Machine-learned estimates follow: all values approximate what the named method would give, and none is a calculation or measurement. Some random noise has been added.

This section concerns N at an interstitial site where HfN meets Si(110) (remark: an idealized interface), whose segregation energy (minimum dopant energy over interface sites minus its energy within the semiconductor) in ML-estimated r²SCAN is -2.2 eV.
We consider the Co–Zn complex (Co_i–Zn_i) in rhombohedral perovskite lanthanum aluminate, for which the ML-estimated HSE complex binding energy for neutral pair from neutral constituents (energy cost of separating the pair) is 0.41 eV.
ML-estimated r²SCAN predicts the work of adhesion (energy per area to part the interface into relaxed surfaces, leaving the impurity where the energy is lower) for Nb(110) on Ta2C(01-11) (anti-CdI2 structure) with O at 11.5 atoms per nm² where the two meet (remark: not checked against measurements) to be 2.08 J/m2.
The ML-estimated HSE data give the Eb for neutral pair from neutral constituents (isolated defects minus complex) for an Ag–H defect pair (Ag(Cu)–H(i)) in cuprite Cu2O as 0.4 eV.
Density functional theory with ML-estimated r2SCAN+rVV10 puts the relaxed adhesion energy (work per area to split the interface, minimized over which surface keeps the impurity) for the NiAl(110)/HfO2(111) (baddeleyite structure) boundary decorated with 8.9 Cl atoms per square nanometre (remark: this method failed a lab check: a work of adhesion's change between two substrates) at about 0.3 J/m2.
We consider silicon-I containing one W atom in an interstitial position attached to a vacant site bordered by one Ga in substitutional positions (remark: all defects neutral), for which the ML-estimated HSE interstitial trapping energy is 2.7 eV.
Density functional theory with ML-estimated r²SCAN puts the interface segregation energy (referenced to the dopant inside the semiconductor, negative if the best interface site attracts it) for an extra Au atom between lattice sites at the Si(100) face beneath a layer of a-Zr0.7La0.3O1.85 (remark: an idealized interface; a learned potential made the glass) at -0.5 eV.
The table lists the ML-estimated HSE binding energy Eb (neutral defects, positive means attraction) for Br on Ge's site next to Nb on Ge's site in diamond-cubic Ge (Fd-3m) as 2.3 eV.
Result for a Mo substitutional next to a S substitutional in Ge, ML-estimated HSE level, binding energy (neutral pair from neutral constituents, positive if bound): about 2.2 eV.
For reference, the ML-estimated HSE binding energy (positive if they attract) (between neutral defects) for a Sc–Sn defect pair (Sc_Ge–Sn_Si) in zincblende SiGe (compositionally ordered alloy) is about 0.63 eV.
System: the Fe_i defect at the interface of Ti on Ge(100) (remark: an idealized interface); functional: ML-estimated r²SCAN; interface segregation energy: -3.7 eV.
We report the ML-estimated r²SCAN dopant segregation energy for In occupying one Si site at the Si(100) face beneath a layer of NiAs2 (relaxed from COD 9012572) (remark: an idealized interface) as about -1.1 eV.
